Estimates from a network trained on simulations for known or invented materials (not calculations).

With ML-r²SCAN, we obtain for RuW₁₈S₃₅ [P3m1] a bulk elastic modulus of 49.1 GPa.